Estimated by a model fitted to DFT

| Formula | Functional | Remark | Result |
|---|---|---|---|
| K(110)/Li-terminated γ-LiAlO2-structured LiAlO₂(101) | ML-estimated r2SCAN+rVV10 | this method failed a lab check: a work of adhesion's change between two substrates | ideal work of separation (W_sep) 0.38 J/m² |
| cubic TiW(100) [bcc (100)] on an orthorhombic HfSi(210) substrate | ML-estimated r2SCAN+rVV10 | - | separation work 3.34 J/m² |
| t-HfO₂(100) on a cubic Y₂Ti₂O₇(110) substrate | ML-estimated r2SCAN+rVV10 | - | separation work 1.96 J/m² |
| monoclinic TiS₃(101̄) on a cubic CuCl(110) substrate | ML-estimated r2SCAN+rVV10 | - | separation work 0.3 J/m² |
| tetragonal WB(112) on a hexagonal Pt₂Ge(101̄0) substrate | ML-estimated r2SCAN+rVV10 | - | separation work 3.61 J/m² |
| I4/mmm TiH2(101) on Im-3m Fe(110) | ML-estimated r2SCAN+rVV10 | - | separation work 3.71 J/m² |
| hexagonal Co(0001) on a tetragonal CoGa₃(001) substrate | ML-estimated r2SCAN+rVV10 | - | separation work 3.19 J/m² |
| Ca(111) on C(111) (diamond structure) | ML-estimated r2SCAN+rVV10 | this method failed its lab check | ideal work of separation (W_sep) 1.62 J/m² |
| P63/mmc Ti2AlN(0001) on R-3 CaPdF6(11-20) | ML-estimated r2SCAN+rVV10 | this method failed a lab check: work of separation | separation work 6.78 J/m² |
| rhombohedral Bi₃Se₄(0001) on a face-centered cubic Au(111) substrate | ML-estimated r2SCAN+rVV10 | - | separation work 0.74 J/m² |
| B1 NdSb(100) on a tetragonal Ti₄O₅(001) substrate | ML-estimated r2SCAN+rVV10 | - | separation work 1.52 J/m² |
| orthorhombic PtSi(011) on a trigonal La₂O₂S(0001) substrate | ML-estimated r2SCAN+rVV10 | this method failed a lab check: work of separation | separation work 1.64 J/m² |
| hexagonal Ti(0001) on a FeSi-type PdGa(100) substrate | ML-estimated r2SCAN+rVV10 | - | separation work 3.62 J/m² |
| Al(001)/Co2Si-structured Ni₂Si(100) | ML-estimated r2SCAN+rVV10 | this method has passed no lab check, and failed one on pairs that react | ideal work of separation (W_sep) 3.1 J/m² |
| orthorhombic HfSi₂(001) on a cubic PbF₂(111) substrate | ML-estimated r2SCAN+rVV10 | this method failed a lab check: work of separation | separation work 1.15 J/m² |
| cubic TiW(100) [bcc (100)] on a cubic HfPdSn(100) substrate | ML-estimated r2SCAN+rVV10 | this method failed a lab check: work of separation | separation work 3.12 J/m² |